{"formula": "InCo₂F₉", "sg": "No. 5", "xc": "ML-r²SCAN+U and HSE06", "summed IR intensity ΣI_IR [km/mol]": 4478}